Estimates from a network trained on simulations for real and hypothetical materials (not simulated directly)

With ML-r2SCAN+U, we obtain for orthorhombic AlScNi₂O₅ (space group Pmma) a predicted band gap Eg of 3.1 eV. With ML-HSE06, we obtain for triclinic C₂₂H₃₆CdN₆O₁₀S₄ (space group P1̄) a predicted band gap Eg of 4.0 eV. Calculations on the (121) orthorhombic Zn₃Ni₈La₃ surface (space group Immm) with ML-r²SCAN yield a sulfur adsorption energy calculated with the r²SCAN functional of -2.9 eV. With ML-r2SCAN+rVV10, we obtain for Re(0001)/HfO₂(210) (polar orthorhombic hafnia type) (remark: this method failed a lab check) an ideal work of separation (W_sep) of 1.6 J/m2. Calculations on HfTa2Mo (space group Immm) with ML-r²SCAN yield a bulk modulus of 182 GPa. With ML-r2SCAN+rVV10 with HSE06 band edges, we obtain for BaSrTi₂O₆(100) (I4mm) [perovskite (110)] on CsAu(100) (Pm3̄m) a valence band lineup (BaSrTi₂O₆ measured from CsAu) of -1.9 eV. With ML-r2SCAN on a learned potential's paths, we obtain for N diffusion via vacancies in monoclinic MoLaN₃ (space group C2/c) (ion charge: -3, path: the easiest) a migration energy of 1.1 eV. With ML-r2SCAN+rVV10, we obtain for amorphous Si82Al11Ba7 oxynitride with 44% N (remark: a learned potential made the glass) a mass density (ρ) of 3.0 g/cm^3.